Machine-learning estimates, not calculations

wurtzite ZnO [P63mc], In on Zn's site next to Ti on Zn's site by ML-hybrid DFT (HSE06) => binding energy (positive if they attract) (In_Zn(+1) + Ti_Zn(+2) → In_Zn–Ti_Zn(+3)) -0.88 eV
hafnium(IV) silicate [I41/amd], Sr–H defect pair (Sr_Si–H_i) by ML-estimated hybrid DFT (HSE06) => binding energy (positive if they attract) (between neutral defects) 5.56 eV
4H-SiC [P63mc], Bi on C's site next to interstitial N by ML-predicted hybrid DFT (HSE06) => binding energy (positive if they attract) (between neutral defects) 1.55 eV
2H-WSe2 [P63/mmc], Li on W's site next to Nb on W's site by ML-predicted hybrid DFT (HSE06) => binding energy (positive if they attract) (Fermi level at the conduction band's bottom) -1.17 eV
zinc-blende InP [F-43m], As on In's site next to Hf on In's site by estimated hybrid DFT (HSE06) => binding energy (positive if they attract) (As_In(+2) + Hf_In(+1) → As_In–Hf_In(+3)) -0.52 eV
bixbyite scandium(III) oxide, S–Mn defect pair (S_O–Mn_i) by estimated hybrid DFT (HSE06) => binding energy (positive if they attract) (Fermi level at the conduction band's bottom) 0.35 eV
indium gallium zinc oxide [P2/m], Al–Li defect pair (Al_Zn–Li_In), atomically ordered alloy by surrogate hybrid DFT (HSE06) => binding energy (positive if they attract) (Al_Zn(+1) + Li_In(0) → Al_Zn–Li_In(+1)) 0.13 eV
β-Ga2O3 [C2/m], interstitial Ni next to interstitial Ni by estimated hybrid DFT (HSE06) => binding energy (positive if they attract) (Ni_i(0) + Ni_i(0) → Ni_i–Ni_i(0)) 0.36 eV
zinc blende gallium monoarsenide [F-43m], Nb–Zr defect pair (Nb_Ga–Zr_Ga) by ML-estimated hybrid DFT (HSE06) => binding energy (positive if they attract) (Fermi level at the valence band's top) -0.51 eV
rutile SnO2 [P42/mnm], Be on Sn's site next to a vacancy of Sn by ML-estimated hybrid DFT (HSE06) => binding energy (positive if they attract) (Be_Sn(-2) + v_Sn(0) → Be_Sn–v_Sn(-2)) 1.12 eV
diamond cubic elemental silicon [Fd-3m], Cu–Ni defect pair (Cu_i–Ni_i) by estimated hybrid DFT (HSE06) => binding energy (positive if they attract) (Cu_i(+1) + Ni_i(0) → Cu_i–Ni_i(+1)) 0.12 eV
α-gallium mononitride, Cl–K defect pair (Cl_N–K_i) by ML-predicted hybrid DFT (HSE06) => binding energy (positive if they attract) (Cl_N(+2) + K_i(+1) → Cl_N–K_i(+3)) -0.89 eV
h-boron nitride [P63/mmc], C–Hf defect pair (C_B–Hf_B) by surrogate hybrid DFT (HSE06) => binding energy (positive if they attract) (C_B(0) + Hf_B(0) → C_B–Hf_B(0)) 1.26 eV
m-zirconium oxide, N–N defect pair (N_O–N_i) by estimated hybrid DFT (HSE06) => binding energy (positive if they attract) (N_O(-1) + N_i(+2) → N_O–N_i(+1)) 1.78 eV
θ-aluminium oxide, Nb–Sn defect pair (Nb_Al–Sn_Al) by surrogate hybrid DFT (HSE06) => binding energy (positive if they attract) (between neutral defects) 0.59 eV
quartz (silicon(IV) oxide) [P3221], Al–O defect pair (Al_Si–O_i) by estimated hybrid DFT (HSE06) => binding energy (positive if they attract) (Al_Si(0) + O_i(0) → Al_Si–O_i(0)) 1.67 eV